Machine-learning estimates, not calculations

At the ML-estimated HSE06 level, the (Ni_i–Fe_i) defect complex in cubic Sc2O3 in Ia-3 shows a binding energy (positive if they attract) (Fe_i(+2) + Ni_i(+1) → Fe_i–Ni_i(+3)) of -0.29 eV.
At the ML-predicted HSE06 level, the (Mn_i–O_N) defect complex in AlN shows a binding energy (positive if they attract) (Fermi level at mid-gap) of -0.13 eV.
According to surrogate HSE06, the (Zr_Si–Ba_Si) defect complex in low quartz (SiO2) has a binding energy (positive if they attract) (Ba_Si(+1) + Zr_Si(0) → Ba_Si–Zr_Si(+1)) of 0.9 eV.
According to ML-HSE06, Sr on Zr's site next to interstitial vanadium (V, which isn't a vacancy) in monoclinic ZrO2 in P21/c has a binding energy (positive if they attract) (Sr_Zr(0) + vanadium_i(+3) → Sr_Zr–vanadium_i(+3)) of 0.39 eV.
According to ML-estimated HSE06, the (Mo_C–As_Si) defect complex in 4H-SiC in P63mc has a binding energy (positive if they attract) (As_Si(+1) + Mo_C(+2) → As_Si–Mo_C(+3)) of -0.83 eV.
According to ML-HSE06, the (V_S–B_Mo) defect complex in 2H-MoS2 has a binding energy (positive if they attract) (B_Mo(0) + v_S(0) → B_Mo–v_S(0)) of 1.46 eV.
At the ML-HSE06 level, the (Cu_i–C_i) defect complex in cubic diamond (C) shows a binding energy (positive if they attract) (C_i(0) + Cu_i(+1) → C_i–Cu_i(+1)) of 2.21 eV.
At the ML-HSE06 level, the (Ta_W–Re_W) defect complex in 2H-WSe2 shows a binding energy (positive if they attract) (Re_W(+1) + Ta_W(-1) → Re_W–Ta_W(0)) of 0.37 eV.